InGaCl4(210) surface [Pnma], from the bulk band edges / ML-HSE / E_vac − E_VBM: 7.4 eV
In0.5Ga0.5As0.5625P0.4375/Al0.75Ga0.25As on Ge(110) / ML-HSE06+SOC (remark: this method failed a lab check) / conduction band offset E_c(Al0.75Ga0.25As) − E_c(In0.5Ga0.5As0.5625P0.4375): 0.3 eV